Properties predicted by machine learning for possibly hypothetical materials.

According to ML-r²SCAN with HSE06 band edges, vanadium on the indium site in InBiO3 (space group Pna2_1, #33) (remark: further charges may be stable) has a (+1/0) CTL above the VBM of 2.38 eV.